crystal & symmetry & functional & effective mass of a hole (m*$_{h}$) [m_e] \\
\hline
Fe$_{3}$MnI$_{2}$Cl$_{2}$O$_{8}$ & P-1, no. 2 & ML-r2SCAN+U & 4.3 \\